compound	theory	remark	E$_{form}$ [eV atom⁻¹]
glassy Nb-Si (12 at.% Si, balance Nb)	ML-r2SCAN+rVV10	a learned potential made the glass	-0.04